Rough figures, taken from calculations and perturbed at random

[approximate HSE06] 3C-SiC, H interstitial and O substituting for C on neighbouring sites: binding energy evaluated at mid-gap = 0.59 eV
[approximate HSE06] HfZrO4 in Pc, C on O's site next to Sr on Hf's site, an ordered alloy: binding energy associated with C_O(-2) + Sr_Hf(-2) → C_O–Sr_Hf(-4) = -1.89 eV
[approximate HSE06] m-HfO2, S substituting for O paired with W in place of one Hf atom (remark: some electrons of S_O–W_Hf(-4) may be the host's own; some electrons of W_Hf(-3) may be the host's own; a level of S_O–W_Hf may be missing): pair binding energy for a Fermi level at the conduction band's bottom = 1.27 eV
[approximate HSE06] wurtzite GaN, one Li atom in place of a host Ga atom paired with substitutional Sc on the Ga site at nearest-neighbour distance: charge-conserving binding energy for Li_Ga(-1) + Sc_Ga(0) → Li_Ga–Sc_Ga(-1) = -0.25 eV
[approximate HSE06] zircon-type HfSiO4, complex of substitutional B on the Si sublattice and Ti replacing a Hf atom: binding energy for B_Si(0) + Ti_Hf(0) → B_Si–Ti_Hf(0) = 0.13 eV
[approximate HSE06] wurtzite AlN, Zr on the Al site next to Zr on the Al site: binding energy for Zr_Al(0) + Zr_Al(0) → Zr_Al–Zr_Al(0) = 1.1 eV
[approximate HSE06] θ-Al2O3, N at a site normally held by O immediately neighbouring a single H interstitial: binding energy (attraction positive) for N_O(-1) + H_i(+1) → N_O–H_i(0) = 2.38 eV
[approximate HSE06] wurtzite ZnO, Ga on Zn's site next to Ga on Zn's site: complex binding energy with E_F at the conduction band's bottom = -0.75 eV
[approximate HSE06] A-La2O3, interstitial O with Si at a site normally held by La as its nearest neighbour (remark: the host may rearrange around O_i(+2)): defect-pair binding energy for Si_La(+1) + O_i(+2) → Si_La–O_i(+3) = 0.03 eV